Estimates for ideal, clean interfaces

{"compound": "Zr(0001)/Ta-terminated tungsten carbide-type TaN(10−12)", "method": "ML-estimated r2SCAN+rVV10", "remark": "this method has passed no lab check, and failed one on pairs that react", "separation work [J/m^2]": 3.88}
{"compound": "rutile-type RuO2(100) on a cubic PbTe(100) substrate", "method": "ML-estimated r2SCAN+rVV10", "remark": "this method failed a lab check: work of separation", "ideal work of separation (W_sep) [J/m^2]": 0.74}
{"compound": "Pm-3m CuAu3(100) on P63/mcm Zr5Ge3(10-10)", "method": "ML-estimated r2SCAN+rVV10", "ideal work of separation (W_sep) [J/m^2]": 3.79}
{"compound": "monoclinic MgWO4(110) on a tetragonal LaOF(100) substrate", "method": "ML-estimated r2SCAN+rVV10", "ideal work of separation (W_sep) [J/m^2]": 0.86}